Calculated results with some random noise added

wurtzite ZnO, Mg_Zn-H_i pair by approximate HSE06 => binding energy (positive if they attract) (Fermi level at the valence band's top) -0.16 eV
wurtzite AlN (space group P63mc), nearest-neighbour configuration of substitutional Ca on the Al site and Zr occupying one Al site by approximate HSE06 => binding energy of the complex formed via Ca_Al(-1) + Zr_Al(+1) → Ca_Al–Zr_Al(0) 0.19 eV
4H-SiC, complex of the B-on-C substitution and a single C vacancy at nearest-neighbour separation by approximate HSE06 => binding energy (positive if they attract) (Fermi level at the conduction band's bottom) -0.32 eV
Hf0.5Zr0.5O2 in hafnia's polar orthorhombic form, with Hf and Zr in alternate (001) planes, one Ta atom in place of a host Hf atom next to a single Y atom replacing Zr by approximate HSE06 (remark: some electrons of Ta_Hf–Y_Zr(-3) may be the host's own) => stabilization energy of the pair in Ta_Hf(-2) + Y_Zr(-1) → Ta_Hf–Y_Zr(-3) -0.18 eV
rutile GeO2, complex of a Si atom occupying a Ge site and a H interstitial by approximate HSE06 => binding energy (positive if they attract) (Si_Ge(0) + H_i(+1) → Si_Ge–H_i(+1)) 0.45 eV
corundum (Al2O3), Hf on the Al site next to a Mg_Al substitution by approximate HSE06 => binding energy (positive if they attract) (Hf_Al(+1) + Mg_Al(0) → Hf_Al–Mg_Al(+1)) 0.37 eV
wurtzite GaN (space group P63mc), In_Ga-V_Ga pair by approximate HSE06 (remark: In_Ga–v_Ga can rearrange into a lower defect) => reaction energy gain for In_Ga(0) + v_Ga(-3) → In_Ga–v_Ga(-3) -0.2 eV
2H-WS2, complex of substitutional Cl on the S sublattice and N substituting for S by approximate HSE06 => binding energy (Fermi level at mid-gap) 0.58 eV
zinc-blende GaP, complex of Cd in place of one Ga atom and N replacing a P atom by approximate HSE06 => fixed-charge binding energy (q = -1) 0.51 eV
zinc-blende GaAs, nearest-neighbor pair of a lithium atom at an interstitial site and substitutional copper on the gallium sublattice by approximate HSE06 => binding energy when E_F lies at the conduction band's bottom 1.09 eV
bulk hexagonal BN, nearest-neighbor pair of Si at a B site and a Mg atom occupying a B site by approximate HSE06 => stabilization energy of the pair in Mg_B(-1) + Si_B(+1) → Mg_B–Si_B(0) 1.62 eV
HfO2 (space group Pca21), vacancy on the oxygen site beside zirconium substituting for hafnium by approximate HSE06 => binding energy of the neutral pair 0.07 eV
monoclinic ZrO2, substitutional Ge on the Zr sublattice beside Ca on the Zr site by approximate HSE06 => binding energy of the complex formed via Ca_Zr(-2) + Ge_Zr(-2) → Ca_Zr–Ge_Zr(-4) -0.52 eV
wurtzite BeO, F_O-F_O complex by approximate HSE06 (remark: F_O–F_O(-3) may not be converged) => charge-conserving binding energy for F_O(-2) + F_O(-1) → F_O–F_O(-3) 1.48 eV
beta-Ga2O3, Al on Ga's site next to Ca on Ga's site by approximate HSE06 => reaction energy gain for Al_Ga(0) + Ca_Ga(0) → Al_Ga–Ca_Ga(0) 0.27 eV
crystalline InGaZnO4, with Ga and Zn ordered in rows, N substituting for O and a single N atom replacing O side by side by approximate HSE06 (remark: the host may rearrange around N_O(+2)) => defect-pair binding energy for N_O(0) + N_O(+2) → N_O–N_O(+2) 2.84 eV
CaF2 (space group Fm-3m), vacant Ca site with substitutional O on the F site as its nearest neighbour by approximate HSE06 (remark: O_F–v_Ca can rearrange into a lower defect; the host may rearrange around O_F(+1); the host may rearrange around v_Ca(+1); a lower state of v_Ca(+1) may be missing) => binding energy associated with O_F(+1) + v_Ca(+1) → O_F–v_Ca(+2) 2.2 eV
In0.5Ga0.5As, with In and Ga in alternate (001) planes (the real alloy is mostly random), nearest-neighbor pair of a Zn_Ga substitution and a S_As substitution by approximate HSE06 => binding energy for E_F pinned at mid-gap 0.61 eV
bixbyite In2O3, first-neighbour pair formed by substitutional Mo on the In site and Ga substituting for In by approximate HSE06 => binding energy in the neutral charge state -0.07 eV
bulk 2H-MoS2, F substituting for S immediately neighbouring the S monovacancy by approximate HSE06 => complex binding energy for total charge -1 0.78 eV
diamond-cubic Ge (space group Fd-3m), C_Ge-Si_Ge complex by approximate HSE06 => binding energy evaluated at the valence band's top 0.13 eV
A-type La2O3, nearest-neighbour pair of interstitial O and one Si atom in place of a host La atom by approximate HSE06 (remark: the host may rearrange around O_i(+2)) => charge-conserving binding energy for Si_La(+1) + O_i(+2) → Si_La–O_i(+3) -1.01 eV
zinc-blende InP (space group F-43m), C replacing a P atom next to Zn in place of one In atom by approximate HSE06 => binding energy (positive if they attract) (between neutral defects) -0.23 eV
quartz (SiO2) (space group P3221), complex of P on the Si sublattice and Zr substituting for Si at nearest-neighbour separation by approximate HSE06 (remark: the host may rearrange around P_Si–Zr_Si(-1)) => equilibrium binding energy at the conduction band's bottom 1.04 eV